Compound; Symmetry; Case; Method; Remark; Result
Mn₂CoSiO₅; No. 12; -; ML-r2SCAN+U; -; maximum sphere-projected spin moment 4.1 Bohr magnetons
Ag₃PSe₄; No. 31; -; ML-r2SCAN and r2SCAN+rVV10; -; ε_ion 2.8
Y₂RuAu₃Zn₄; No. 115; -; ML-r²SCAN; -; ρλ along the worst axis 23 ×10⁻¹⁶ Ω m²
Ca₂IrFe₃Ga₄; No. 115; -; ML-r²SCAN; -; Im ε_inter at ħω = 0.75 eV 51
NaSrY₃Au; No. 15; -; ML-r²SCAN; -; ω_p,min 1.3 eV
AgBi₂O₂(PO₄); No. 4; -; ML-r2SCAN+rVV10; -; electron DOS effective mass 1.6 m₀
cubic strontium oxide (100) grown on tetragonal copper gallium diselenide (110); -; -; ML-r2SCAN+rVV10; -; dipole-induced potential shift at the interface -2.0 eV
Ag2TcI6; R-3; at 300 K; ML-r2SCAN+rVV10; -; four-phonon percentage of the total scattering rate of heat-carrying phonons 20
Ba₂Pd₃P; No. 25; -; ML-r²SCAN; -; Im ε_inter at ħω = 3 eV 9
Y₂O₂ICl; No. 99; -; ML-r²SCAN; -; bandgap (r2SCAN, SOC not included) 4.1 eV
MgZnSe₂; No. 156; vacant zinc site, in the growth that favours it most; ML-r2SCAN+rVV10 with HSE06 band edges; further charges may be stable; ΔE_f(q = -1) with the Fermi energy at the VBM 2.9 eV
Ba₂Cl₃PtGe₄; No. 115; -; ML-r²SCAN; -; reflectance at 550 nm 38 %
Ti3GaAl2; P4/mmm; -; ML-r²SCAN; -; Im ε_inter at ħω = 0.75 eV 29
Mn2TiAl; Fm-3m; -; ML-r²SCAN; -; Im ε_inter at ħω = 5 eV 8.1
Ca6Y2O9; P-31m; interstitial Y, in the growth that favours it most; ML-r2SCAN with HSE06 band edges; further charges may be stable; ΔE_f(q = +2) with the Fermi energy at the VBM -3.4 eV
In0.3125Ga0.6875As/In0.375Al0.625As on GaAs(001); -; -; ML-HSE06 with spin–orbit coupling; -; predicted energy gap of In₀.₃₇₅Al₀.₆₂₅As 1.7 eV